formula; space group; functional; κL (avg., isotopically pure, 300 K, r2SCAN-BTE) [W m⁻¹ K⁻¹]
Tl2S3; Cmc21; ML-r2SCAN meta-GGA; 0.5
AgAlBa2Be2GaSe7; P-1; ML-r2SCAN+rVV10; 0.9